Throughout this document, values are a machine-learned model's estimates of what the named functional would produce, not calculations or measurements. Some random noise has been added.

For TiN(001) on molybdenum disilicide-type MoSi2(001) with C at a dose of 1.2e15 cm^-2 where the two meet (remark: not checked against measurements), the relaxed separation work at the surrogate r2SCAN level of theory is about 0.1 J/m².
For reference, the surrogate r2SCAN interfacial segregation energy (energy at the preferred interface site, taking the semiconductor interior as zero) for the Ir2Si/Si(110) heterointerface hosting the C_i defect (remark: an idealized interface) is -3.24 eV.
At the surrogate r2SCAN+rVV10 level, the relaxed separation work for the TiN(001)-on-Ta-ended Ta2AlC(0001) (211 MAX structure) interface carrying a sheet density of 1.3e15 O atoms per cm² (remark: this method has passed no lab check, and failed one on pairs that react) is about 1.3 J/m2.
Density functional theory with surrogate HSE06 puts the binding energy (cost of moving the two defects far apart, all species neutral) for O occupying one Si site with a single Sr atom replacing Si as its nearest neighbour in Si (Fd-3m) at about 3.4 eV.
Surrogate HSE06 puts the binding energy (energy released when two neutral defects form a neutral pair) for a defect pair in SiGe with a single F interstitial next to Pd occupying one Si site at 0.62 eV.
Next is a single N interstitial at the amorphous HfO2/Si(001) interface (remark: an idealized interface; a learned potential made the glass), where surrogate r2SCAN puts the interfacial segregation energy (energy at the preferred interface site, taking the semiconductor interior as zero) at -1.1 eV.
Next is a defect pair in Si with a single Te atom replacing Si next to Hf at an interstitial site, where surrogate HSE06 puts the pairing energy (isolated neutral defects minus neutral pair, positive if bound) at about 0.8 eV.
Surrogate r2SCAN puts the separation energy per unit area (after relaxation, impurity kept on the side that minimizes the energy) for TiN(001) on CrB-type VB(101) with 7.4 atoms/nm² of H between them (remark: not checked against measurements) at about 1.1 J/m2.
Using surrogate HSE06, we find that the stepwise interstitial binding energy for silicon containing the Li_i defect attached to the dopant-decorated vacancy GeV (remark: all defects neutral) is 1.3 eV.
The short answer is that the surrogate HSE06 defect binding energy (pair and separate parts all uncharged, positive means bound) for a substitutional Te atom with the Mg-on-Ge substitution as its nearest neighbour in Ge is about 2.5 eV.
